Rough figures, taken from calculations and perturbed at random.

Q: What is the approximate DFT-HSE06 binding energy (positive if they attract) (between neutral defects) for a pair made of Ge replacing Al and Mg replacing Al in corundum (alumina)? A: about 5.76 eV.
The metastable transition level above valence band (0/-1) obtained with approximate DFT-r2SCAN for La on Hf's site next to La on Hf's site in HfZrO4 (Pc, an ordered alloy) (remark: the host may rearrange around La_Hf–La_Hf(0); La_Hf–La_Hf can rearrange into a lower defect) is about 0.02 eV.
For the electron barrier of LaIr2 deposited on AlGaN2(10-10) (remark: this method failed its lab check), approximate r2SCAN with HSE06 band edges yields 2.7 eV.
Estimated binding energy (positive if they attract) (between neutral defects) for a pair made of O replacing N and a vacancy on the N sublattice in zinc blende boron nitride (remark: O_N–v_N can rearrange into a lower defect; v_N can rearrange into a lower defect) (approximate DFT-HSE06): about 2.87 eV.
Based on approximate DFT-r2SCAN, the segregation energy (from the interior of Ge) for the Cl interstitial at the interface between the Ge layer and the underlying Si0.25Ge0.75(001) (sheet concentration of 0.79×10¹⁴ atoms/cm²) (remark: another sort of site lies lower; the alloy is an ordered stand-in) is estimated at -0.17 eV.
The entry for substitutional Ag in Si (silicon) records the approximate DFT-HSE06 transition level below conduction band (-1/-2) as about -0.04 eV.
As for a pair made of O replacing N and a vacancy on the N sublattice in β-silicon nitride (remark: the host may rearrange around O_N(0)), the binding energy (positive if they attract) (between neutral defects) with approximate DFT-HSE06 comes out at about 2.42 eV.
The predicted metastable transition level below conduction band (-3/-4) for a pair made of S replacing O and a vacancy on the Si sublattice in quartz (silica) (P3221, No. 154) (remark: S_O–v_Si(-4) may not be converged), using approximate DFT-HSE06, is 0.97 eV.
Approximate DFT-HSE06 | the hydrogen interstitial at the interface between AlN and the GaN(0001) substrate (sheet concentration of 2.85×10¹⁴ atoms/cm²) | segregation energy (from the interior of AlN) | about 0.04 eV
In approximate DFT-HSE06, the transition level above valence band (-1/-3) associated with a pair made of S replacing O and a vacancy on the Ga sublattice in β-gallium oxide (C2/m, No. 12) (remark: S_O–v_Ga can rearrange into a lower defect) is 2.85 eV.
In the approximate r2SCAN+rVV10 with HSE06 band edges description of the Zn(10-10)/monolayer phosphorene contact (remark: this method failed a lab check: a barrier's change between two contacts, against spectra), the electron barrier is 0.44 eV.
